{"formula": "Zn₃Cu₁₆Sn₄", "sg": "R3̄, No. 148", "xc": "ML-r²SCAN, quasi-harmonic to first order", "mean linear thermal expansion coefficient at room temperature from r2SCAN [ppm/K]": 19}
{"formula": "LiP₇", "sg": "I4₁/acd, No. 142", "xc": "ML-r²SCAN", "direction-averaged coefficient of linear thermal expansion (CLTE) at room temperature [ppm/K]": 22}
{"formula": "Bi₆TeO₁₂", "sg": "R3̄, No. 148", "xc": "ML-r²SCAN+rVV10", "direction-averaged coefficient of linear thermal expansion (CLTE) at room temperature [ppm/K]": 8}
{"formula": "Ca2Co10As3N3", "sg": "Cmcm", "xc": "ML-r²SCAN", "direction-averaged coefficient of linear thermal expansion (CLTE) at room temperature [ppm/K]": 12}
{"formula": "MgMnV(BO₃)₂", "sg": "C2/c, No. 15", "xc": "ML-r²SCAN", "direction-averaged coefficient of linear thermal expansion (CLTE) at room temperature [ppm/K]": 8}
{"formula": "Hf₃CN₂", "sg": "Immm, No. 71", "xc": "ML-r²SCAN, quasi-harmonic to first order", "mean linear thermal expansion coefficient at room temperature from r2SCAN [ppm/K]": 6}
{"formula": "Ca₂MnZn₂As₂O₂", "sg": "I4/mmm, No. 139", "xc": "ML-r²SCAN", "direction-averaged coefficient of linear thermal expansion (CLTE) at room temperature [ppm/K]": 16}
{"formula": "Hf₅In₃", "sg": "P6₃/mcm, No. 193", "xc": "ML-r²SCAN, quasi-harmonic to first order", "mean linear thermal expansion coefficient at room temperature from r2SCAN [ppm/K]": 9}
{"formula": "Hf₄Sn₂CoN", "sg": "P3̄m1, No. 164", "xc": "ML-r²SCAN, quasi-harmonic to first order", "mean linear thermal expansion coefficient at room temperature from r2SCAN [ppm/K]": 9}
{"formula": "AgAlO₂", "sg": "R3̄m, No. 166", "xc": "ML-r²SCAN", "direction-averaged coefficient of linear thermal expansion (CLTE) at room temperature [ppm/K]": 7}
{"formula": "stannite Cu₂BeSnS₄", "xc": "ML-r²SCAN, quasi-harmonic to first order", "mean linear thermal expansion coefficient at room temperature from r2SCAN [ppm/K]": 10}
{"formula": "BaInCo₇Ag₂Te₁₀", "sg": "P312, No. 149", "xc": "ML-r²SCAN+rVV10", "direction-averaged coefficient of linear thermal expansion (CLTE) at room temperature [ppm/K]": 13}
{"formula": "NaBi₂SbO₆", "sg": "Pa3̄, No. 205", "xc": "ML-r²SCAN+U", "direction-averaged coefficient of linear thermal expansion (CLTE) at room temperature [ppm/K]": 11}
{"formula": "Ta₃Te₄", "sg": "P6₃/m, No. 176", "xc": "ML-r²SCAN", "direction-averaged coefficient of linear thermal expansion (CLTE) at room temperature [ppm/K]": 10}
{"formula": "YBiAl₂O₆", "sg": "R3, No. 146", "xc": "ML-r²SCAN", "direction-averaged coefficient of linear thermal expansion (CLTE) at room temperature [ppm/K]": 8}
{"formula": "SnSeO₄", "sg": "C2, No. 5", "xc": "ML-r²SCAN, quasi-harmonic to first order", "mean linear thermal expansion coefficient at room temperature from r2SCAN [ppm/K]": 13}
{"formula": "Re₄FeN", "sg": "Pmm2, No. 25", "xc": "ML-r²SCAN, quasi-harmonic to first order", "mean linear thermal expansion coefficient at room temperature from r2SCAN [ppm/K]": 5}
{"formula": "La3Bi2S", "sg": "P-3m1", "xc": "ML-r²SCAN", "direction-averaged coefficient of linear thermal expansion (CLTE) at room temperature [ppm/K]": 11}
{"formula": "Ca₂B₈MoP₂O₂₂", "sg": "P3₁, No. 144", "xc": "ML-r²SCAN, quasi-harmonic to first order", "mean linear thermal expansion coefficient at room temperature from r2SCAN [ppm/K]": 6}
{"formula": "MgCuO₂", "sg": "R3̄m, No. 166", "xc": "ML-r²SCAN, quasi-harmonic to first order", "mean linear thermal expansion coefficient at room temperature from r2SCAN [ppm/K]": 10}
{"formula": "SrTe₈O₁₄", "sg": "Pbam, No. 55", "xc": "ML-r²SCAN, quasi-harmonic to first order", "mean linear thermal expansion coefficient at room temperature from r2SCAN [ppm/K]": 14}
{"formula": "Co4Ni7Au", "sg": "P-3m1", "xc": "ML-r²SCAN, quasi-harmonic to first order", "mean linear thermal expansion coefficient at room temperature from r2SCAN [ppm/K]": 12}
{"formula": "CsKYbBiS₄", "sg": "Pnma, No. 62", "xc": "ML-r²SCAN+rVV10", "direction-averaged coefficient of linear thermal expansion (CLTE) at room temperature [ppm/K]": 18}
{"formula": "SrCa₂Au₄", "sg": "Immm, No. 71", "xc": "ML-r²SCAN", "direction-averaged coefficient of linear thermal expansion (CLTE) at room temperature [ppm/K]": 17}
{"formula": "Fe₄Se", "sg": "P4̄2₁c, No. 114", "xc": "ML-r²SCAN", "direction-averaged coefficient of linear thermal expansion (CLTE) at room temperature [ppm/K]": 16}
{"formula": "RuCo₃", "sg": "Pm3̄m, No. 221", "xc": "ML-r²SCAN, quasi-harmonic to first order", "mean linear thermal expansion coefficient at room temperature from r2SCAN [ppm/K]": 11}
{"formula": "ZnPd", "sg": "R3̄m, No. 166", "xc": "ML-r²SCAN, quasi-harmonic to first order", "mean linear thermal expansion coefficient at room temperature from r2SCAN [ppm/K]": 16}
{"formula": "UReSi2Ge2", "sg": "Fm-3m", "xc": "ML-r²SCAN, quasi-harmonic to first order", "mean linear thermal expansion coefficient at room temperature from r2SCAN [ppm/K]": 9}
{"formula": "Si3ZrO8", "sg": "I-42m", "xc": "ML-r²SCAN, quasi-harmonic to first order", "mean linear thermal expansion coefficient at room temperature from r2SCAN [ppm/K]": 2}
{"formula": "Cs₂Ir₂Cu₄P₅", "sg": "I4/mmm, No. 139", "xc": "ML-r²SCAN, quasi-harmonic to first order", "mean linear thermal expansion coefficient at room temperature from r2SCAN [ppm/K]": 16}
{"formula": "BaPdO₃", "sg": "Cmcm, No. 63", "xc": "ML-r²SCAN, quasi-harmonic to first order", "mean linear thermal expansion coefficient at room temperature from r2SCAN [ppm/K]": 9}
{"formula": "KAgUTe₃", "sg": "Cmcm, No. 63", "xc": "ML-r²SCAN", "direction-averaged coefficient of linear thermal expansion (CLTE) at room temperature [ppm/K]": 21}